Approximate values from a learned model for known or invented materials (not first-principles results)

formula	space group	case	method	remark	result
Ho1 Mn1 P1 S1	No. 173	-	ML-r2SCAN+rVV10	-	electron effective mass 1.12 m_e
Ga2 N4 Sn1 Zn1	No. 121	-	ML-r2SCAN, averaged at 300 K, over all directions	-	mean hole mass 0.93 mₑ
In1 Ir2 Y2	No. 71	(103) surface plane	ML-r2SCAN meta-GGA	-	surface energy 1.29 J/m2
amorphous Zr70Y30 oxide	-	-	ML-r2SCAN+rVV10	a learned potential made the glass	formation energy -3.74 eV/atom